# Neural-network predictions

amorphous Ti48Zr42Ta10 oxide by ML-DFT (r2SCAN) (remark: a learned potential made the glass) → static dielectric constant ε0 26.1